Estimated by a model fitted to DFT

Cmcm InBr(010) with a Pm-3m HoTl(100) overlayer by ML-estimated r2SCAN+rVV10 (remark: this method failed a lab check: work of separation) => work of separation W_sep 1.66 J/m2
P-3m1 SrMg2Bi2(0001) on P63mc BeO(0001)A by ML-estimated r2SCAN+rVV10 => work of separation W_sep 1.52 J/m2